Machine-learning estimates, not calculations

estimated r2SCAN+rVV10 predicts that the ZrSiSe(001) [P4/nmm]/Ge₂Sb₂Te₅(0001) [P3̄m1] interface (remark: this method failed a lab check: work of separation) has a work of separation of 0.27 J m-2. estimated r2SCAN+rVV10 predicts that Pnma Sb2S3(100) on P-4m2 InGaP2(100) [zincblende (110)] has a work of separation of 0.39 J m-2.